{"formula": "Zn(0001) on a ZnF2(100) substrate", "xc": "ML-r²SCAN+rVV10 with HSE06 band edges", "barrier height Φ_Bn [eV]": 0.43}
{"formula": "Os(0001) on a LiF(001) substrate", "xc": "ML-r²SCAN+rVV10 with HSE06 band edges", "barrier height Φ_Bn [eV]": 6.63}
{"formula": "Pt3Sn(111) on a MgWO4(010) substrate", "xc": "ML-r²SCAN+rVV10 with HSE06 band edges", "barrier height Φ_Bn [eV]": 1.31}
{"formula": "Pt(111) on an Y2SiO5(−111) substrate", "xc": "ML-r²SCAN+rVV10 with HSE06 band edges", "barrier height Φ_Bn [eV]": 3.90}
{"formula": "Cu(111) on Al2SiO5(101) (andalusite structure)", "xc": "ML-r²SCAN+rVV10 with HSE06 band edges", "barrier height Φ_Bn [eV]": 2.87}
{"formula": "Al(001) on a ZnO(11−20) substrate", "xc": "ML-r²SCAN+rVV10 with HSE06 band edges", "barrier height Φ_Bn [eV]": -0.35}
{"formula": "NiAl(110) on an YAlO3(010) substrate", "xc": "ML-r²SCAN+rVV10 with HSE06 band edges", "barrier height Φ_Bn [eV]": 3.74}
{"formula": "Pb(111) on a BiOCl(001) substrate", "xc": "ML-r²SCAN+rVV10 with HSE06 band edges", "barrier height Φ_Bn [eV]": -0.15}
{"formula": "W(110) on ZnWO4(010) (wolframite structure)", "xc": "ML-r²SCAN+rVV10 with HSE06 band edges", "barrier height Φ_Bn [eV]": 0.36}
{"formula": "Mg(0001) on a LiTaO3(10−10) substrate", "xc": "ML-r²SCAN+rVV10 with HSE06 band edges", "barrier height Φ_Bn [eV]": 0.51}
{"formula": "Mo(110) on a BaSO4(001) substrate", "xc": "ML-r²SCAN+rVV10 with HSE06 band edges", "barrier height Φ_Bn [eV]": 3.39}
{"formula": "Cu(001) on a LaGaO3(100) substrate", "xc": "ML-r²SCAN+rVV10 with HSE06 band edges", "barrier height Φ_Bn [eV]": 1.97}
{"formula": "Au(111) on a LiGaO2(010) substrate", "xc": "ML-r²SCAN+rVV10 with HSE06 band edges", "barrier height Φ_Bn [eV]": 2.28}
{"formula": "Mg(0001) on a Nb2O5(111) substrate", "xc": "ML-r²SCAN+rVV10 with HSE06 band edges", "barrier height Φ_Bn [eV]": 0.26}
{"formula": "Pd(111) on a BeO(11−20) substrate", "xc": "ML-r²SCAN+rVV10 with HSE06 band edges", "barrier height Φ_Bn [eV]": 5.73}
{"formula": "Cu3Au(111) on an YF3(111) substrate", "xc": "ML-r²SCAN+rVV10 with HSE06 band edges", "barrier height Φ_Bn [eV]": 4.40}
{"formula": "CuAu(101) on a NaTaO3(120) substrate", "xc": "ML-r²SCAN+rVV10 with HSE06 band edges", "barrier height Φ_Bn [eV]": 0.38}
{"formula": "Ni(111) on an Y2SiO5(−111) substrate", "xc": "ML-r²SCAN+rVV10 with HSE06 band edges", "barrier height Φ_Bn [eV]": 3.06}
{"formula": "Cd(0001) on a LiTaO3(10−10) substrate", "xc": "ML-r²SCAN+rVV10 with HSE06 band edges", "barrier height Φ_Bn [eV]": 0.94}
{"formula": "Be(0001) on an Al-terminated LiAlO2(101) substrate", "xc": "ML-r²SCAN+rVV10 with HSE06 band edges", "barrier height Φ_Bn [eV]": 2.90}
{"formula": "Mo(110) on a Pb-terminated PbTiO3(100) substrate", "xc": "ML-r²SCAN+rVV10 with HSE06 band edges", "barrier height Φ_Bn [eV]": 0.69}
{"formula": "Rh(001) on a Ta2O5(100) substrate", "xc": "ML-r²SCAN+rVV10 with HSE06 band edges", "barrier height Φ_Bn [eV]": 1.36}
{"formula": "Cd(0001) on an α-silicon nitride-structured Si3N4(0001) substrate", "xc": "ML-r²SCAN+rVV10 with HSE06 band edges", "barrier height Φ_Bn [eV]": 3.86}
{"formula": "Au(111) on a BAs(110) substrate", "xc": "ML-r²SCAN+rVV10 with HSE06 band edges", "barrier height Φ_Bn [eV]": 1.46}